According to ML-DFT-r2SCAN, Ge8S7O (space group Cm) has a shear modulus of 16.5 GPa.
At the ML model of a learned potential level, glassy Al0.68Si0.32O1.54N0.08 shows a density of 2.72 g/cm³.
According to ML-DFT-HSE06, glassy SiO2–Ta2O5 (83 mol% SiO2, 17 mol% Ta2O5) (remark: a learned potential made the glass) has a predicted gap with tail states of 5.35 eV.
According to ML-DFT-r2SCAN, SrAl47Si16 (space group I4/mmm) has a bulk modulus of 84 GPa.
According to ML-DFT-r2SCAN, Mg4PoSe3 (space group P-3m1) (at 300 K) has an isotopically pure lattice thermal conductivity of 2.24 W/(m K).
At the ML-DFT-r2SCAN level, Pd3Zn on top of a-SiO2 (remark: a learned potential made the glass) shows a unrelaxed work of separation of 0.37 J/m².
According to ML-r2SCAN+D4, HfSnSe3 (space group R3m) has a bulk modulus of 29.4 GPa.
At the ML-r2SCAN, quasi-harmonic to first order level, Ba2ZrNbSb2 (space group Immm) shows a mean linear thermal expansion at 300 K by r2SCAN of 11.7 10⁻⁶/K.